Properties predicted by machine learning for materials that may not exist (not simulated directly):

At the ML-r2SCAN level, CoBi₂ (space group I4/mmm, #139) shows a R at λ = 450 nm of 57.8 %.

At the ML-r2SCAN level, CuIn2GeS2 (space group I-4m2) shows a R at λ = 450 nm of 29.8 %.

According to ML-r2SCAN, Sr₃La₁₀ZnIn₄ (space group P6/mmm, #191) has a R at λ = 450 nm of 57.3 %.

At the ML-r2SCAN level, Sr₂Co₄GaSi₃ (space group P4̄m2, #115) shows a R at λ = 450 nm of 44.4 %.

According to ML-r2SCAN, Pt₄SnB (space group Pnma, #62) has a R at λ = 450 nm of 52.2 %.

At the ML-r2SCAN level, Nb₅In₆Pt₄ (space group P1̄, #2) shows a R at λ = 450 nm of 53.9 %.

According to ML-r2SCAN, Dy12Lu18Nb10C35 (space group P-31m) has a R at λ = 450 nm of 37.9 %.

At the ML-r2SCAN level, Ta₂Nb₂VGe₆C₄ (space group P2/m, #10) shows a R at λ = 450 nm of 50.0 %.